Machine-learning estimates for real and hypothetical materials (not first-principles results).

ML-r²SCAN predicts that SrZnTeO5 [P-1] has a G-modulus of 43.8 GPa. ML-r²SCAN predicts that N-doped Au at 750 K has a free energy of grain boundary segregation of -0.31 eV. ML-r²SCAN gives the (112) surface of Si5Pd2 [I4/mmm] a workfunction of 4.71 eV. ML-r²SCAN predicts that Ni3In12Zn4TiTa2O32 [I-4, #82] has a m_e* of 0.31 mₑ. ML-HSE06 + SOC predicts that the interface of InxGa1−xP (x = 0.6875) with In0.5625Al0.25Ga0.1875P, coherently strained to (001)-oriented AlAs0.375P0.625 (remark: this method failed a lab check) has a valence-band edge of In0.6875Ga0.3125P above that of In0.5625Al0.25Ga0.1875P of 0.19 eV. ML-HSE06 + SOC predicts that the interface of GaAs1−xSbx (x = 0.125) with AlxGa1−xAs (x = 0.5625), coherently strained to (110)-oriented GaP0.875Sb0.125 (remark: this method failed a lab check) has a valence-band edge of GaAs0.875Sb0.125 above that of Al0.5625Ga0.4375As of 0.58 eV. ML-r2SCAN+rVV10 predicts that the (211) In2BeTe4 surface [I-4, #82] has a surface energy per unit area of 0.54 J m-2. ML-RPBE predicts that the (110) BeCr2W surface [Fm-3m, #225] has a RPBE adsorption energy of H of -0.77 eV. ML-r²SCAN predicts that Be2CdSe3 [Fdd2, #43] has a m_e* of 0.266 mₑ. ML-r2SCAN+rVV10 predicts that ordered K0.5Rb0.5S [Pnma, #62] has a valence-band hole effective mass of 2.72 mₑ. ML-r2SCAN+rVV10 with HSE06 band edges predicts that Cmcm TaB(010) on Pnma SrZrO3(010) (remark: this method failed a lab check) has a Schottky barrier to the conduction band of 1.49 eV. ML-r2SCAN+rVV10 with HSE06 band edges gives Fddd Sc2Se3(001) on Pna21 BiInO3(100) a valence-band edge of Sc2Se3 above that of BiInO3 of 1.71 eV.